Rough figures, taken from calculations and perturbed at random

[approximate HSE06] polar orthorhombic hafnium(IV) oxide (Pca21), complex formed by a N substitutional on O and a Ta substitutional on Hf: transition level below conduction band (+1/0) = 4.35 eV